Summary
V2In
ML-estimated longitudinal sound velocity: 6051 m/s
Rb0.95K0.05H (Pm-3m) — ML-estimated band gap: 4.7 eV
We take the ML-estimated average atomic volume of Bi2InSe6Tl to be 27 Å^3.
ML-estimated energy gap (Ca2SbN3 (space group P63mc, No. 186)): 2.5 eV
By comparison, the ML-estimated microhardness of Co4SiC4 (P63mc, No. 186) is 15.2 gigapascals.
The ML-estimated melting point T_m of NaGeAsS4 is 750 K.
Chapter 3 focuses on LiScTe2, with an ML-estimated high-frequency dielectric constant of 8.7.
-- ML-estimated atomic volume of Ba1.9Mg0.1TbNbCe0.018O6.04 is 14.9 Å³
Students should remember that SnB7O3 has an ML-estimated total thermal conductivity of 13 W/(m K).
In addition, the ML-estimated thermal conductivity of TiS0.2Se1.8 is 2.86 W/mK.
K3Ta2FeS11: ML-estimated bandgap = 1.59 eV
Likewise, Li0.2Si0.8 possesses an ML-estimated coefficient of thermal expansion of 7.8 ppm/K.
Update: Ca2.97V2Ni0.03O8 (space group P21/c, No. 14) ML-estimated band gap E_g is 3.2 eV.
Similarly, the ML-estimated electron effective mass of cesium hexachlororuthenate(IV) is 6.3 m_e.
ZnSbS2I? ML-estimated refractive index n is 2.92.
It is known that KLuSe2 has an ML-estimated band gap energy of 2.85 eV.